ML-r2SCAN gives Cs2HfPt3S6 (space group P1) (T = 300 K) a tunnelling percent of conductivity of 6.